Estimates, from a fitted model

# ML-estimated lattice parameter [Å]; ML-estimated atomic volume [Å³]
P4/mbm Si2C2Gd is 5.073 13.16
Pt3RhN (#221) is 3.927 13.23
Pb0.28Sr0.72Ge0.995Co0.005O3 (#99) is 8.14 14.66
P4/nmm FeAgSeO is 4.258 18.42
HSn2Cl5 (#140) is 9.09 25.0
P63/mmc NbGa2 is 5.059 16.29
I-42d ZnGeSb2 is 6.132 28.1
Pm-3n Mo3Os0.56Ru0.44 is 4.998 15.25
R-3m Co3Si2O1.28Se0.72 is 5.409 12.16
Pt0.5Au0.5 (#225) is 3.421 15.80
Ia-3d Na3Cs3Fe2F12 is 10.01 16.54
Nb2CuPb3O9 (#221) is 4.478 13.30
BaAs (#189) is 9.20 35.7
CaSi2Cr2 (#139) is 3.995 17.16
Ba3Mg3Te2O12 (#214) is 8.41 13.45
SrCd4Co2 (#136) is 9.18 20.8